A fitted model's guesses for real and hypothetical materials (not first-principles results).

ML-r2SCAN+rVV10 predicts that Y(0001) on SrHfO3(001) (orthorhombic perovskite structure) (remark: this method failed a lab check) has a work of separation of 1.87 J/m².

ML-r2SCAN predicts that the point defect V_O^× in BeCs8O16Ti4Zn3 (C2) (μ_O at the O-rich limit) has a defect formation energy of 4.90 eV.

ML-r2SCAN predicts that MgO2 (P43212) has a static permittivity of 6.46.

ML-r2SCAN predicts that the strontium calcium sulfide SrCa2S3 (Immm) has a hole mass of 0.83 m_e.

ML-r2SCAN predicts that CuTiCo intermetallic (P-62m) has an energy of formation of -0.14 eV per atom.

ML-r2SCAN predicts that Al4As3BeSbTe (Cm) (temperature: 300) has a mean lattice thermal conductivity with one isotope of each element at 300 K by the Boltzmann equation in r2SCAN of 37 W/(m K).

ML-PBEsol predicts that a (10-12)-oriented surface of hafnium nitride Hf3N (P-3m1) has a work function of 3.82 eV.

ML-r2SCAN+rVV10 gives Cc Cu2SnS3(010) on Pm-3m TbMg(100) (remark: this method failed a lab check) a work of separation of 3.54 J/m².

ML-r2SCAN predicts that a (110)-oriented surface of cadmium scandium telluride Cd5Sc2Te8 (I-4m2) has an ionization potential of 5.75 eV.

ML-PBEsol gives MnIn6Cu9Rh5 (R-3m) a bulk modulus of 154 GPa.

ML-r2SCAN predicts that the calcium magnesium zinc nitride Ca6Mg4Zn5N10 (I4/mmm) has a bulk modulus of 104 GPa.

ML-r2SCAN+U gives Cr2GeO4 (Fddd) (remark: without LO-TO splitting) a top optical phonon of 788 cm⁻¹.

ML-r2SCAN+U gives CoGe(AlO3)2 (R-3) a mean electron mass of 11.3 electron masses.

ML-r2SCAN+rVV10 gives Zr8TeS14O (I-43m) a mean electron mass of 0.75 electron masses.

ML-r2SCAN gives amorphous As28Ge7Se65 (remark: a learned potential made the glass) a static dielectric constant of 9.9.

ML-r2SCAN gives Co4Ga10Ge12La3Rh12Y5 (P4/mmm) a plasma frequency of 2.87 eV.

ML-r2SCAN+rVV10 predicts that the 6H SiC(10-10)/Zr3Al3C5(0001) interface (remark: this method failed a lab check) has a work of separation of 3.68 J/m².

ML-r2SCAN predicts that FeBi on amorphous ZrO2 with 2 O/nm² between them (remark: a learned potential made the glass) has a unrelaxed work of separation of 1.06 J/m².

ML-r2SCAN+rVV10 gives the rubidium lead sulfide Rb4PbS4 (P-31m) a mean electron mass of 0.53 electron masses.

ML-r2SCAN gives a (001)-oriented surface of tin oxide SnO2 (Pbca) a surface energy of 1.56 J/m².

ML-r2SCAN+rVV10 gives a CoIr2KLa3Os4Ta6(116) slab (I4mm) a surface energy of 1.78 J/m².

ML-r2SCAN+rVV10 gives Fe(C4H8O2)Cl2·2H2O (P21/c) a bulk modulus of 18.9 GPa.

ML-r2SCAN predicts that HfTaAg (P4/nmm) has a bulk modulus of 140 GPa.

ML-r2SCAN gives SrTa6Sn6 intermetallic (P6/mmm) a bulk modulus of 122 GPa.

ML-r2SCAN+D3 predicts that amorphous Ge46Si10Se23Te21 (remark: a learned potential made the glass) has a formation energy of -0.01 eV/atom.

ML-HSE06 gives CCe3N3Y (Pm-3m) an energy of formation of -1.25 eV per atom.

an ML model of the study of adsorption in HSE06 (starting from r2SCAN's structures) gives a (100)-oriented surface of gallium iron oxide GaFeO3 (C2/m) an adsorption energy of F by HSE06 of 2.12 eV.

ML-r2SCAN+rVV10 with HSE06 band edges predicts that the point defect In_Cd in Cd3S2Se (Fdd2) (remark: further charges may be stable) has a transition level above valence band (+1/0) of 1.86 eV.

ML-r2SCAN+rVV10 predicts that Ag(111) on NbB(010) (CrB structure) (remark: this method failed a lab check) has a work of separation of 2.79 J/m².

an ML model of a dielectric-dependent hybrid + spin-orbit coupling gives the BiScO3/SrSnO3 interface on a (001) PbHf0.75Ti0.25O3 substrate (remark: this method failed a lab check) a hole barrier from the first layer into the second of 1.37 eV.

ML-r2SCAN+rVV10 gives Si–La–O–N glass (38.6 at.% Si, 3.4 at.% La, 9.9 at.% O and 48.2 at.% N) (remark: a learned potential made the glass) a formation energy of -1.42 eV/atom.

ML-r2SCAN+rVV10 with HSE06 band edges predicts that Al(110)/MgB7(011) (remark: this method failed a lab check) has an electron barrier of 1.00 eV.